ML estimates for known or invented materials (not calculations):

Within ML-r2SCAN, In21Ga16Ir4Rh5 (Pmmn) is found to have a plasma frequency of 2.82 eV.

HfMnFe2Pt7 (R3m) was studied in ML-r2SCAN, where its plasma frequency equals 3.44 eV.